Estimates, from a fitted model

compound | ML-estimated electronic permittivity
CsHf2ICl8 3.18
La2ZrTl6Te4Se4 10.2
LaMgPO 6.6
MgZnSe2 4.96
Ga0.85In0.15P 9.1
YbH3 7.3
PbZr0.48Ti0.52O3 5.8
Al2SnHgSe2S4 5.7